interface of KNbO3 with PbZrO3, (001) orientation, at the in-plane lattice constant of PbSnO3 by an ML model of a dielectric-dependent hybrid + spin-orbit coupling (remark: this method failed a lab check) => electron barrier from the first layer into the second 1.26 eV
Cu4Ni5Sn9Au21 (No. 12) by ML-r2SCAN => shear modulus 25.8 GPa